tetragonal CdZnSe₂ (P-4m2, no. 115) by ML-r2SCAN => valence-band hole effective mass within the ab plane 0.66 m_e
trigonal AgS₃N₂ (P-3m1, no. 164) by ML-r2SCAN+rVV10 => valence-band hole effective mass within the ab plane 1.59 m_e
KFe3(TeO4)2(OH)6 (R-3m) by ML-r2SCAN+U => valence-band hole effective mass within the ab plane 1.42 m_e
rhombohedral NiIn₂TiO₆ (R3, no. 146) by ML-r2SCAN+U => valence-band hole effective mass within the ab plane 4.7 m_e
rhombohedral K₂RbAcF₆ (R3, no. 146) by ML-r2SCAN => valence-band hole effective mass within the ab plane 16.8 m_e
trigonal Ni₃Fe₂TeO₉ (P3c1, no. 158) by ML-r2SCAN+U => valence-band hole effective mass within the ab plane 5.2 m_e
Sr3ZnGe2O8 (P-3m1) by ML-r2SCAN => valence-band hole effective mass within the ab plane 3.7 m_e
tetragonal AcNpMo₂O₈ (I-4, no. 82) by ML-r2SCAN+U => valence-band hole effective mass within the ab plane 6.7 m_e
rhombohedral V₃RuW₂O₁₅ (R3, no. 146) by ML-r2SCAN+U => valence-band hole effective mass within the ab plane 5.2 m_e
tetragonal Sr₂SnGeP₄ (I-4, no. 82) by ML-r2SCAN => valence-band hole effective mass within the ab plane 0.66 m_e
tetragonal O₈H₂₄Ge₄MnN₂S₁₀ (I-4, no. 82) by ML-r2SCAN+rVV10 => valence-band hole effective mass within the ab plane 13.6 m_e
trigonal Na₃ICl₂ (P-3m1, no. 164) by ML-r2SCAN+rVV10 => valence-band hole effective mass within the ab plane 1.23 m_e
tetragonal CsPaSe₂S (P4/mmm, no. 123) by ML-r2SCAN+rVV10 => valence-band hole effective mass within the ab plane 0.43 m_e
tetragonal BaAu₂O₄ (I4₁/a, no. 88) by ML-r2SCAN => valence-band hole effective mass within the ab plane 4.8 m_e
rhombohedral Na₆NiF₈ (R-3, no. 148) by ML-r2SCAN+U => valence-band hole effective mass within the ab plane 31.2 m_e
hexagonal potassium nonahydridorhenate (P-62m, no. 189) by ML-r2SCAN => valence-band hole effective mass within the ab plane 11.8 m_e
Ca7H12Br2 (P-6) by ML-r2SCAN => valence-band hole effective mass within the ab plane 7.0 m_e
tetragonal KNaAmNbO₅ (P4/nmm, no. 129) by ML-r2SCAN => valence-band hole effective mass within the ab plane 12.7 m_e
tetragonal SrCoI₄ (I4₁/a, no. 88) by ML-r2SCAN+U+rVV10 => valence-band hole effective mass within the ab plane 2.75 m_e
rhombohedral MgCsF₆ (R-3, no. 148) by ML-r2SCAN => valence-band hole effective mass within the ab plane 18.4 m_e
hexagonal LaHICl (P6₃mc, no. 186) by ML-r2SCAN+rVV10 => valence-band hole effective mass within the ab plane 2.33 m_e
trigonal RbMg₂RhH₈ (P-3m1, no. 164) by ML-r2SCAN => valence-band hole effective mass within the ab plane 1.01 m_e
rhombohedral K₂CaSnCl₆ (R3, no. 146) by ML-r2SCAN+rVV10 => valence-band hole effective mass within the ab plane 4.6 m_e
hexagonal KLiBeH₄ (P6₃, no. 173) by ML-r2SCAN => valence-band hole effective mass within the ab plane 5.0 m_e
tetragonal Mg₃Ga₂SnH₄O₁₀ (I4₁/a, no. 88) by ML-r2SCAN => valence-band hole effective mass within the ab plane 7.4 m_e
rhombohedral Rb₆Ce₃Gd₃Hf₂Se₁₆ (R-3m, no. 166) by ML-r2SCAN+rVV10 => valence-band hole effective mass within the ab plane 31.1 m_e
trigonal BaBi(SeO₄)₂ (P-3, no. 147) by ML-r2SCAN => valence-band hole effective mass within the ab plane 9.7 m_e
TlPS2O8 (R-3) by ML-r2SCAN => valence-band hole effective mass within the ab plane 3.5 m_e
KTlO2 (R-3m) by ML-r2SCAN => valence-band hole effective mass within the ab plane 1.88 m_e
Cs2US4 (I4/mmm) by ML-r2SCAN+rVV10 => valence-band hole effective mass within the ab plane 0.87 m_e
rhombohedral Hf₄Ti₃TeO₁₃ (R3m, no. 160) by ML-r2SCAN => valence-band hole effective mass within the ab plane 1.45 m_e
rhombohedral AgSrCl₃ (R3c, no. 161) by ML-r2SCAN => valence-band hole effective mass within the ab plane 4.3 m_e